Estimates for ideal, clean interfaces

With ML-estimated r2SCAN+rVV10, we obtain for P63/mmc Re(10-11) on Cm ScAl3N4(010) [wurtzite (11-20)] (remark: this method failed a lab check: work of separation) an interfacial work of separation of 2.93 J m-2.

With ML-estimated r2SCAN+rVV10, we obtain for the rhombohedral Sb(0001)/M'-type GdTaO$_{4}$(010) interface (remark: this method failed a lab check: work of separation) an interfacial work of separation of 0.27 J m-2.

With ML-estimated r2SCAN+rVV10, we obtain for the monoclinic ZnSiO$_{3}$(100)/hexagonal BeO(0001)A interface an interfacial work of separation of 1.74 J m-2.

Calculations on Pm-3m YPd3(111) on P63/mmc Zr3Al3C5(0001) with ML-estimated r2SCAN+rVV10 yield an interfacial work of separation of 3.17 J m-2.

With ML-estimated r2SCAN+rVV10, we obtain for the bct In(110)/α-GaF$_{3}$(10$\bar{1}$4) interface (remark: this method failed a lab check: work of separation) an interfacial work of separation of 0.52 J m-2.

With ML-estimated r2SCAN+rVV10, we obtain for the tetragonal Hf$_{3}$Ge$_{2}$(110)/half-Heusler TmNiSb(110) interface (remark: this method failed a lab check: work of separation) an interfacial work of separation of 2.86 J m-2.

With ML-estimated r2SCAN+rVV10, we obtain for the fcc Cu(100)/L12 TmIn$_{3}$(100) interface an interfacial work of separation of 2.52 J m-2.

Calculations on P63/mmc Hf(0001) on Pnma Ir2Si(010) with ML-estimated r2SCAN+rVV10 yield an interfacial work of separation of 5.51 J m-2.

Calculations on the fcc Cu(111)/body-centered tetragonal Pa(110) interface with ML-estimated r2SCAN+rVV10 yield an interfacial work of separation of 3.56 J m-2.

With ML-estimated r2SCAN+rVV10, we obtain for the fluorite-type PtIn$_{2}$(111)/3C-Ag(110) interface an interfacial work of separation of 1.98 J m-2.

Calculations on the cubic TaN(100)/cubic CdTe(100) interface with ML-estimated r2SCAN+rVV10 (remark: this method failed a lab check: work of separation) yield an interfacial work of separation of 0.73 J m-2.

With ML-estimated r2SCAN+rVV10, we obtain for the cubic CoCr$_{2}$O$_{4}$(100)/tetragonal SrHBr(001) interface an interfacial work of separation of 1.04 J m-2.